Estimates, from a fitted model

# ML-estimated mean atomic volume [Å³ per atom]; ML-estimated rigidity modulus [GPa]
LaFe₃O₄ 12.27 55
Sr2CaCr2CuF14 13.01 31.0
Al₃Te₂Ga₉O₉ 17.21 33.8
H₆CdI₂N₂Cl₂O₅ 15.22 7.2
CsAgBr₃ (I4/mmm) 32.8 7.6
FZn₂ 13.96 26.2
Ba₃SnI₂ 45.4 11.5
Sr₂CuTe₀.₉₅W₀.₀₅O₆ 12.47 53
Sr₃Al₃Ge₂SbS₁₄ 23.7 20.3
Zn₀.₄Sr₀.₆WO₄ 12.78 40.5
NbMnO 12.62 87
La₂CuSbS₅ 22.0 32.6
Co(SbO₄)Br 15.45 30.4
PrNiGe 20.1 35.0
Cu0.93Cd2.15In0.279Ga0.651Se4 25.2 19.7
BaC4HgN4Se4 22.8 7.2